README: all listed values are machine-learned estimates of what the stated method would give and should not be cited as calculations or measurements. Some random noise has been added.

The surrogate hybrid DFT (HSE06) data give the E$_{bind}$ (energy cost of separating the pair) for neutral defects for the Au$_{\mathrm{i}}$-Cl$_{\mathrm{Si}}$ complex in silicon-I as about 2.6 eV.
For the solute segregation energy (energy with the dopant at its preferred interface site less that with it in the semiconductor) for Na at an interstitial site at the Au (fcc)/Si(110) interface (remark: an idealized interface), the surrogate DFT (r2SCAN) value is -2.4 eV.
With the surrogate DFT (r2SCAN) functional, the relaxed work of separation (cost per unit area of detaching the film, with the impurity on the more favourable face) for a film of Rh(111) on delafossite-type PtCoO2(11-20) with N at a dose of 4.3e14 cm^-2 at the interface (remark: not checked against measurements) works out to 1.63 J/m².
With surrogate hybrid DFT (HSE06), the neutral-pair binding energy (positive when the pair is more stable than its separate neutral parts) for one vanadium atom adsorbed on the sheet immediately neighbouring an adsorbed B atom in ML WSe2 is 2.5 eV.
With the surrogate hybrid DFT (HSE06) functional, the association energy (positive means attraction) for neutral defects for a Zr-on-In substitution paired with a Bi-on-In substitution in bixbyite In₂O₃ works out to 0.76 eV.
The surrogate DFT (r2SCAN) value of the energy of segregation (dopant at the optimal interface site minus dopant in the semiconductor) for the Sb-on-Si substitution located at the Si(001)/NiGe boundary (remark: an idealized interface) is -0.8 eV.
Density functional theory with surrogate hybrid DFT (HSE06) puts the pair binding energy (neutral defects, energy released on pairing) for a pair made of a Na atom occupying a Si lattice site and a W atom occupying a Ge lattice site in zinc-blende Si0.5Ge0.5 (ordered mixed crystal) at about 1.7 eV.
Method: surrogate r²SCAN+rVV10; property: relaxed film-substrate work of separation; structure: Sn(100) in contact with Ti-ended 211 MAX-type Ti2GaC(0001) across an interface containing Cl impurities at 1.0e15 cm⁻² (remark: this method has passed no lab check, and failed one on pairs that react); value: about 0.37 J/m².
For the Ni interstitial added to the Sb3V cluster in germanium, the sequential binding energy (energy with which the preformed neutral cluster holds one further neutral interstitial) expected from surrogate hybrid DFT (HSE06) is 2.4 eV.
Going by surrogate r²SCAN+rVV10, the separation energy per unit area (after relaxation, impurity kept on the side that minimizes the energy) for the Cu(111)/rutile-type RuO2(100) boundary decorated with Cl at a dose of 2.7e14 cm^-2 (remark: this method has passed no lab check, and failed one on pairs that react) should be 1.2 J/m².
The complex binding energy for neutral defects (> 0 is attractive) for a Ba atom occupying a Sr lattice site paired with the Cu interstitial in tetragonal strontium titanate, according to surrogate hybrid DFT (HSE06), is about 0.15 eV.
The complex binding energy for neutral pair from neutral constituents (positive if bound) for Cr on Sn's site next to Ru on Sn's site in alpha-SnO (P4/nmm), according to surrogate hybrid DFT (HSE06), is 1.57 eV.
Here the work of adhesion (energy per area to part the interface into relaxed surfaces, leaving the impurity where the energy is lower) for NiAl(110) deposited over Si at 0.69 monolayer coverage on Ti-ended aluminium diboride-type TiB2(0001) (remark: not checked against measurements) is given by surrogate DFT (r2SCAN) as 2.43 J/m².
Within the surrogate DFT (r2SCAN) approximation, the relaxed work of separation (impurity left on the energetically preferred surface) for Cu(111) bonded to Co2Si-type Ni2Si(210) with S at a coverage of 0.82 ML in between (remark: not checked against measurements) takes the value 2.1 J/m².
